Machine-learning estimates, not calculations

compound & theory & remark & result \\
\hline
Pnnm CuSe2(101) on F-43m NiMnSb(100) & estimated r2SCAN+rVV10 & - & interface separation energy 2.15 J/m^2 \\
orthorhombic NiSi(001)/monoclinic TaON(100) interface & estimated r2SCAN+rVV10 & this method failed a lab check: work of separation & interface separation energy 1.73 J/m^2 \\
orthorhombic Ag2GeS3(100)/tetragonal Cs2HgO2(110) interface & estimated r2SCAN+rVV10 & - & interface separation energy 0.47 J/m^2 \\
cubic K2O(110)/cubic ZnTe(110) interface & estimated r2SCAN+rVV10 & - & interface separation energy 1.09 J/m^2 \\
YTaO4(010) with a Pb(111) overlayer & estimated r2SCAN+rVV10 & this method failed a lab check: a work of adhesion's change between two substrates & work of interfacial separation per unit area 0.44 J/m^2 \\
rhombohedral La4Ti3O12(10-14)/orthorhombic Rh2O3(100) interface & estimated r2SCAN+rVV10 & - & interface separation energy 1.75 J/m^2 \\
I4/mmm In(001) on P63/mcm Ta5N6(10-10) & estimated r2SCAN+rVV10 & - & interface separation energy 2.24 J/m^2 \\
orthorhombic La3TaO7(001)/cubic La2Hf2O7(110) interface & estimated r2SCAN+rVV10 & - & interface separation energy 1.57 J/m^2 \\